# Properties predicted by machine learning for known or invented materials

ML-r2SCAN predicts that the IrCo2Zr5(100) surface [I4/mcm] has a work function of 3.6 eV.

ML-r2SCAN+rVV10 predicts that Al2SbAs [P-4m2] (for T = 300 K) has an isotopically pure lattice thermal conductivity of 54 W m-1 K-1.

ML-r2SCAN+rVV10 with HSE06 band edges gives CuAlTe2 (110) covered by GaSb (110) a VBO (film − the substrate) of 0.7 eV.

ML-r2SCAN+rVV10 predicts that K2MgTeSe [P21/m] has an estimated band gap Eg of 2.6 eV.

ML-r2SCAN+U predicts that Fe4V4P7O30 [P21/m] has a modulus of elasticity in shear of 60 GPa.

ML-r2SCAN predicts that AuSrSF [Cmme] has a conduction-band effective mass of 0.5 m_0.

ML-r2SCAN gives Pd5Sc12Ge [Immm] a K0 of 85 GPa.

ML-HSE06 predicts that a substitutional S impurity at the O site (S_{O}) in Au2CaO4 [I41/a] (remark: further charges may be stable) has a trap level Et − Ev (0/-) of 3.1 eV.

ML-r2SCAN gives SnSbTe3 [P21/m] a modulus of elasticity in shear of 9 GPa.

ML-r2SCAN gives the (010) surface of Ca8ZnMo3Pd2Pt6 [Cmm2] a work function of 2.7 eV.

ML-r2SCAN gives the (010) surface of Ga2TaO3 [P-1] a work function of 4.1 eV.

ML-HSE06 with spin–orbit coupling predicts that Ga0.875In0.125N/Al0.875Ga0.125N, coherently strained to (0001)-oriented GaN (remark: this method failed a lab check) has a CBO (second layer − the first layer) of 1.5 eV.